Machine-learning estimates, not calculations

ferroelectric orthorhombic HfO₂, defect pair of a Sc atom occupying a Hf lattice site and a Re atom occupying a Hf lattice site (Sc(Hf)–Re(Hf)) | surrogate HSE06 (remark: shallow levels aren't counted) | transition level ε(-5/-4) measured from the VBM 5.64 eV